Within ML-r²SCAN, RaSrUAgN [Pm, monoclinic] is found to have an ε_2^inter(0.5 eV) of 36.0.

zinc-blende SnGe was studied in ML-r²SCAN, where its ΔH_f (incl. SOC) equals 0.04 eV atom⁻¹.